Estimated by a model fitted to DFT

At the surrogate r2SCAN+rVV10 level, trigonal Ta₂C(101̄0) on a tetragonal SrHBr(001) substrate (remark: this method failed a lab check: work of separation) shows an ideal work of separation (W_sep) of 0.8 J m⁻².
At the surrogate r2SCAN+rVV10 level, orthorhombic CaTiO₃(100) on a cubic GaSb(110) substrate shows an ideal work of separation (W_sep) of 0.42 J m⁻².